Output of a DFT surrogate for real and hypothetical materials (not first-principles results).

Calculations on BaCo2P2 (I4/mmm) with ML-r2SCAN yield a spectral width of the indefinite-permittivity range of 0.000 eV.
Calculations on Fe₃In₂Si₃Sn₃Ti (R3m) with ML-r2SCAN yield a spectral width of the indefinite-permittivity range of 0.000 eV.
With ML-r2SCAN, we obtain for AgPt₅Sr₄ (C2/m) a spectral width of the indefinite-permittivity range of 0.000 eV.
With ML-r2SCAN, we obtain for Cu₉NiS₆ (P6₃/mcm) a spectral width of the indefinite-permittivity range of 0.006 eV.
With ML-r2SCAN, we obtain for Ca₂Rh₃Sr₂ (R3̄m) a spectral width of the indefinite-permittivity range of 0.000 eV.
With ML-r2SCAN, we obtain for Ni₄Si₄Sr₃Zn₂Zr₂ (P4̄m2) a spectral width of the indefinite-permittivity range of 0.000 eV.
With ML-r2SCAN, we obtain for Co₈MgZn₂ (C2/m) a spectral width of the indefinite-permittivity range of 0.000 eV.
With ML-r2SCAN, we obtain for Rh4Al3Ga (R-3m) a spectral width of the indefinite-permittivity range of 0.000 eV.
Calculations on Ag₂Ca₂Cu (C2/c) with ML-r2SCAN yield a spectral width of the indefinite-permittivity range of 0.000 eV.
With ML-r2SCAN, we obtain for C₃HfTa₂ (P6₃/mcm) a spectral width of the indefinite-permittivity range of 0.000 eV.
With ML-r2SCAN, we obtain for IrMnRuW (Pmmm) a spectral width of the indefinite-permittivity range of 0.000 eV.
With ML-r2SCAN, we obtain for GeLaPRu₂ (I4mm) a spectral width of the indefinite-permittivity range of 0.000 eV.
Calculations on Ca₂In₄LaSr (R3̄m) with ML-r2SCAN yield a spectral width of the indefinite-permittivity range of 0.000 eV.
With ML-r2SCAN, we obtain for Ga₄V (Immm) a spectral width of the indefinite-permittivity range of 0.000 eV.
With ML-r2SCAN, we obtain for C₂OZr₃ (C2/m) a spectral width of the indefinite-permittivity range of 0.000 eV.
With ML-r2SCAN, we obtain for Mn5Co5Au2C10 (C2/m) a spectral width of the indefinite-permittivity range of 0.000 eV.